These calculated values have been blurred a little, so none is exact.

In the approximate r²SCAN+rVV10 with HSE06 band edges description of W (100) (Im-3m)/Ba3Nb2O8 (01-12) (R-3m) (remark: this method failed a lab check: a barrier's change between two metals on one substrate), the p-type barrier height is about 4.52 eV.
The short answer is that the approximate r²SCAN with HSE06 band edges p-type barrier height for the MgPd/BP (001) interface (remark: this method failed its lab check) is about 0.67 eV.
For reference, the approximate r²SCAN with HSE06 band edges p-type barrier height for the Sc3Si5/Si (001) interface, with segregated Ge (remark: this method failed its lab check) is 0.72 eV.
In approximate r²SCAN with HSE06 band edges, the p-type barrier height associated with the ScAl3/AlGaN2 (000-1) interface (remark: this method failed its lab check) is about 2.3 eV.
Approximate r²SCAN+rVV10 with HSE06 band edges puts the p-type barrier height for MoO2 (100) (P42/mnm)/La4Ti3O12 (0001) (R-3) (remark: this method failed a lab check: a barrier's change between two metals on one substrate) at 0.54 eV.
Approximate r²SCAN with HSE06 band edges puts the p-type barrier height for LaRh3 on AlP(001) (remark: this method failed its lab check) at 1.38 eV.
For the p-type barrier height of the Cu2As/ZnO (000-1) interface (remark: this method failed its lab check), approximate r²SCAN with HSE06 band edges yields 1.59 eV.
The p-type barrier height obtained with approximate r²SCAN with HSE06 band edges for the Pt3Sn/AlGaN2 (000-1) interface (remark: this method failed its lab check) is about 1.38 eV.
Using approximate r²SCAN with HSE06 band edges, we find that the p-type barrier height for TaPd2 on GaAs(110) (remark: this method failed its lab check) is about 0.3 eV.
The value we adopt for the approximate r²SCAN with HSE06 band edges p-type barrier height of TaNi2Ga on SiGe(001) (remark: this method failed its lab check) is 0.21 eV.
For the ZrCo2/GaN (000-1) interface (remark: this method failed its lab check), the approximate r²SCAN with HSE06 band edges p-type barrier height is 3.8 eV.
Next is FeAl3Si2 (001) (Pbcn)/BiInO3 (110) (Pna21) (remark: this method failed a lab check: a barrier's change between two metals on one substrate), where approximate r²SCAN+rVV10 with HSE06 band edges puts the p-type barrier height at about 2.70 eV.
Based on approximate r²SCAN with hybrid band edges, the valence-band offset ΔE_v (barrier for holes from 4H-SiC into Sn0.6Sr0.4O1.6) for amorphous Sn0.6Sr0.4O1.6 on 4H-SiC (remark: a learned potential made the glass) is estimated at about 2.23 eV.
In the approximate r²SCAN+rVV10 with HSE06 band edges description of P41212 Ti5Si4(001) on P21/c La2SiO5(010) (remark: this method failed a lab check: a barrier's change between two metals on one substrate), the p-type barrier height is 4.37 eV.
Here the p-type barrier height for the K/AlGaSb2 (110) interface (remark: this method failed a lab check: a barrier's change between two contacts on one III–V crystal; this method failed a lab check: a barrier's change between two nitrides or other such compounds on Si or Ge) is given by approximate r²SCAN with HSE06 band edges as about 0.2 eV.
Here the p-type barrier height for the YPt3/InGaAs2 (001) interface (remark: this method failed its lab check) is given by approximate r²SCAN with HSE06 band edges as about 0.50 eV.
Note on Hf2Si on Si(001), with segregated Te (remark: this method failed its lab check): p-type barrier height with approximate r²SCAN with HSE06 band edges is 1.23 eV.
Our approximate r²SCAN+rVV10 with HSE06 band edges estimate of the p-type barrier height for FePt (100) (P4/mmm)/KHgF3 (110) (Pm-3m) (remark: this method failed a lab check: a barrier's change between two metals on one substrate) is about 2.31 eV.
